Estimates, from a fitted model

Columns: ML-estimated incompressibility [GPa]; ML-estimated maximum zone-centre phonon frequency [cm⁻¹]
CuOs₄, 328 224
LiZnF₃, 79 546
Na₀.₂Li₀.₈AlO₂, 86 872
In₀.₅₁₇₄Ag₀.₀₂₁₆Nb₃Te₄, 74 271
H₁₀Ni₄O₁₁, 57 3249
Cu₂SnO₄, 123 683
GeMo₅P₂, 244 441
Y₂SrFe₂O₇, 159 684
LuTi₂, 78 228
ZnMnF4, 92 518
NdH₃CSeO₇, 48.7 2494
SiGeO3, 29.0 956
FeSiAsClO₄, 52 975
Yb₂MnGe₂ (C2/m, no. 12), 74 251
BaClBr, 31.6 174
Y₂GaC, 87 471
K₁.₅Na₀.₅MgC₂O₆, 55 1435
NaFe₄Si₁₂, 141 485
Al₅₀S₂, 77 352
Sr(FeBi₃)₄, 58 168
CsZrSN, 55 689
VGaPd₂, 163 212
NbVBi2O8, 91 909
NaEuBeAl2S6, 47.2 595
ErFe₇Ge₃O₁₅, 152 804
Nb0.2425V0.7275Sb2, 94 265
Hg₂ZnO₂Cl₂, 59 618
CaTb₄O₇, 141 635
Y0.9Ce0.1PdBi, 88 175
Ce2S0.3Se0.7O2, 96 418
V₀.₆₉Cr₀.₃₁, 189 331
Mo₃Sb₆.₅Te₀.₅, 112 261